Learned estimates of DFT results for materials that may not exist (not first-principles results)

Calculations on S_O in tetragonal Ba4SrO5 (I4/m, #87) (in the growth that favours it most) with ML-r2SCAN with HSE06 band edges (remark: further charges may be stable) yield a formation energy for E_F in the middle of the band gap of 1.45 eV.

Calculations on Na_i in monoclinic Cu2CdSnSe2S2 (C2, #5) with an ML model of the study of a defect (r2SCAN, against HSE06's band edges) (remark: further charges may be stable) yield a defect formation energy for a midgap Fermi level, minimized over the allowed atomic chemical potentials of 1.19 eV.

Calculations on Ir_i in monoclinic Cu2CdGeTe2Se2 (C2, #5) with an ML model of the study of a defect (r2SCAN+rVV10, against HSE06's band edges) (remark: further charges may be stable) yield a defect formation energy for a midgap Fermi level, minimized over the allowed atomic chemical potentials of 3.13 eV.

Calculations on Na vacancy in NaTl2NpS4 (P-4m2) (in the growth that favours it most) with ML-r2SCAN with HSE06 band edges (remark: further charges may be stable) yield a formation energy for E_F in the middle of the band gap of 0.33 eV.

With ML-r2SCAN with HSE06 band edges, we obtain for Va_Sc in trigonal Cu2ScSnO4 (P-3m1, #164) (in the growth that favours it most) (remark: further charges may be stable) a formation energy for E_F in the middle of the band gap of 2.68 eV.

Calculations on Ca_i in trigonal Ge3SiO8 (P3221, #154) (in the growth that favours it most) with ML-r2SCAN with HSE06 band edges (remark: further charges may be stable) yield a formation energy for E_F in the middle of the band gap of 0.34 eV.

Calculations on Si_Nb in monoclinic Mg2NbN3 (C2/c, #15) (in the growth that favours it most) with ML-r2SCAN with HSE06 band edges (remark: further charges may be stable) yield a formation energy for E_F in the middle of the band gap of 1.41 eV.

Calculations on Zr on Y's site in YWN3 (C2/c) (in the growth that favours it most) with ML-r2SCAN with HSE06 band edges (remark: further charges may be stable) yield a formation energy for E_F in the middle of the band gap of -0.09 eV.

With ML-r2SCAN with HSE06 band edges, we obtain for Va_O in rhombohedral Ba4Nb2TeO12 (R3m, #160) (in the growth that favours it most) (remark: further charges may be stable) a formation energy for E_F in the middle of the band gap of 1.58 eV.

Calculations on interstitial Br in Bi2O2(SeO3) (Aem2) (in the growth that favours it most) with ML-r2SCAN+rVV10 with HSE06 band edges (remark: further charges may be stable) yield a formation energy for E_F in the middle of the band gap of 2.32 eV.

With an ML model of the study of a defect (r2SCAN+rVV10, against HSE06's band edges), we obtain for Mg_i in tetragonal Hg4BeSe5 (I-4, #82) (remark: further charges may be stable) a defect formation energy for a midgap Fermi level, minimized over the allowed atomic chemical potentials of 0.45 eV.

Calculations on H_i in triclinic NaCoTiO4 (P-1, #2) with an ML model of the study of a defect (r2SCAN, against HSE06's band edges) (remark: further charges may be stable) yield a defect formation energy for a midgap Fermi level, minimized over the allowed atomic chemical potentials of 0.64 eV.